ML estimates

ML-DFT-r2SCAN run on Ti₆Rh₇Mn₁₆ (Fm3̄m) finished: energy of formation = -0.3 eV per atom
ML-r²SCAN+rVV10 run on Tl₆PdTa₄F₂₈ (P1̄) finished: energy of formation = -2.9 eV per atom
ML-r²SCAN0 run on Ba₂Ac₂Sc₂HgO₉ (Cm) finished: energy of formation = -3.2 eV per atom
ML-DFT-r2SCAN run on Ge₃WN₆ (P1) finished: energy of formation = -0.1 eV per atom